# Learned estimates of DFT results for materials that may not exist

## VB2(10-11) [P6/mmm] deposited on GeTe(100) [Fm-3m]
ML-r²SCAN+rVV10 with HSE06 band edges results
remark: this method failed a lab check
electron barrier: 0.3 eV

## Ni3Sn4(100) [C2/m] deposited on BAs(110) [F-43m]
ML-r²SCAN+rVV10 with HSE06 band edges results
remark: this method failed a lab check
electron barrier: 1.5 eV

## Dy(10-10) [P6_3/mmc] deposited on NaCl(100) [Fm-3m]
ML-r²SCAN+rVV10 with HSE06 band edges results
remark: this method failed a lab check; 4f levels left out
electron barrier: 1.1 eV

## CuAu(101) [P4/mmm] deposited on GeTe(111) [Fm-3m]
ML-r²SCAN+rVV10 with HSE06 band edges results
remark: this method failed a lab check
electron barrier: 0.3 eV